Machine-learning estimates, not calculations

hexagonal LaZn5(0001) on top of cubic VH2(111)
functional: ML-estimated r2SCAN+rVV10
W_sep: 1.99 J m⁻²

cubic ScN(100) on top of orthorhombic BaAu2P4(001)
functional: ML-estimated r2SCAN+rVV10
W_sep: 1 J m⁻²

fcc Ni(111) on top of fcc Ag(111)
functional: ML-estimated r2SCAN+rVV10
W_sep: 2.76 J m⁻²

hexagonal NiSb(0001) on top of fcc Pb(110)
functional: ML-estimated r2SCAN+rVV10
W_sep: 2.28 J m⁻²